According to ML-r2SCAN+rVV10, amorphous Hf-Mg-Zr-O (cation ratio Hf:Mg:Zr = 66:24:10) (remark: a learned potential made the glass) has a material density of 8.02 g/cc.